Surrogate-model predictions for real and hypothetical materials (not first-principles results)

Calculations on Sr4Cu3Sb3Pd6 [Imm2] with ML-r²SCAN+rVV10 yield a predicted bandgap of 0.00 eV.